Estimated by a model fitted to DFT

Crystal; Functional; Remark; Work of separation W_sep [J m-2]
orthorhombic CaH₂(100) with a hexagonal Ti₅Si₃(0001) overlayer; surrogate r2SCAN+rVV10; this method failed a lab check: work of separation; 1.88